Estimated by a model fitted to DFT

## CdTe, Pd in interstitial configuration [+2], zinc-blende
ML-estimated r2SCAN results
migration barrier: 0.6 eV

## Sc2O3 in Ia-3, interstitial Cu diffusion, bixbyite, charge +2
estimated r2SCAN results
migration enthalpy: 1.29 eV

## Cu2O in Pn-3m, migration of interstitial silicon, cuprite, charge +4
ML-predicted r2SCAN results
hopping barrier for long-range diffusion: 1.15 eV

## Y3Al5O12 in Ia-3d, Cu interstitial carrying total charge 0, garnet
surrogate r2SCAN results
migration enthalpy: 0.32 eV

## CoSi2, substitutional Sn on the Si sublattice diffusing with a Si vacancy, fluorite-type
estimated r2SCAN results
migration barrier: 2.15 eV

## ZnO, interstitial Y atoms in charge state +3, wurtzite
ML-predicted HSE06 results
migration barrier: 1.18 eV

## LaAlO3, Ga interstitial [+1], rhombohedral
estimated r2SCAN results
migration barrier: 1.16 eV

## tetragonal ZrO2, S in interstitial configuration with charge -2
surrogate HSE06 results
activation energy for migration: 1.23 eV